Rough figures, taken from calculations and perturbed at random

## alpha-Al2O3 (R-3c), complex of C on the Al site and a vacant O site
approximate HSE06 results
remark: C_Al–v_O can rearrange into a lower defect
binding energy (positive if they attract) (C_Al(+1) + v_O(0) → C_Al–v_O(+1)): 2.13 eV

## β-Ga2O3, Zn substituting for Ga as a nearest neighbour of one Zn atom in place of a host Ga atom
approximate HSE06 results
-1/-2 level relative to the VBM: 1.34 eV

## polar orthorhombic HfO2, Mg on Hf's site next to Ta on Hf's site
approximate HSE06 results
remark: the host may rearrange around Mg_Hf–Ta_Hf(+1)
location of ε(+1/-1) above the valence band edge: 1 eV

## zircon (ZrSiO4), Al_Si substitutional defect with F substituting for O as its nearest neighbour
approximate HSE06 results
neutral binding energy: 6.36 eV

## diamond, nearest-neighbor pair of Sn in place of one C atom and Ge on the C site
approximate HSE06 results
remark: Ge_C–Sn_C(+2) may not be converged; Ge_C–Sn_C(+1) may not be converged
energy of the +2/+1 transition above the valence band top: -0.01 eV

## beta-Si3N4, O on the N site
approximate HSE06 results
remark: the host may rearrange around O_N(-1); the host may rearrange around O_N(-3); some electrons of O_N(-3) may be the host's own
transition level above valence band (-1/-3): 4.84 eV

## hafnon, HfSiO4, complex of N replacing an O atom and a vacancy on the O site
approximate HSE06 results
remark: the host may rearrange around N_O–v_O(+7); N_O–v_O(+7) may not be converged; N_O(+5) may not be converged; the host may rearrange around N_O(+5)
charge-conserving binding energy for N_O(+5) + v_O(+2) → N_O–v_O(+7): -1.93 eV

## 2H-WSe2 (P63/mmc), V_Se vacancy beside the selenium vacancy
approximate HSE06 results
remark: at or just beyond a band edge in HSE06
position of the -1/-2 level above the VBM: 1.41 eV

## ZnO (P63mc), Li substituting Zn and migrating via a Zn vacancy carrying total charge -3, wurtzite
approximate r2SCAN results
remark: The guest and the vacancy have formal charges of one sign, so they may repel, and be kept together only by the definition
kinetic barrier to long-range diffusion (within the (0 0 1) plane): 0.86 eV

## SrTiO3, +1 state of the interstitial Ag atom, tetragonal
approximate HSE06 results
energy barrier for diffusion (excluding formation) (in all three dimensions): 1.63 eV

## monoclinic ZrO2, Au atom at an interstitial site in charge state +3
approximate HSE06 results
migration barrier (within the (1 0 0) plane): 3.39 eV

## hexagonal La2O3, nearest-neighbour pair of the O monovacancy and a single Sr atom replacing La
approximate HSE06 results
energy released by the reaction Sr_La(-1) + v_O(+2) → Sr_La–v_O(+1): 0.49 eV